Surrogate-model predictions

According to estimated r2SCAN+rVV10, an yttrium iodide (0001) [R-3]/BaMg$_{2}$P$_{2}$(0001) [P-3m1] junction has an interface separation energy of 0.27 J/m².
According to estimated r2SCAN+rVV10, a ScAl$_{3}$C$_{3}$(0001) [P6$_{3}$/mmc]/CaPdF$_{6}$(01-12) [R-3] junction has an interface separation energy of 4.14 J/m².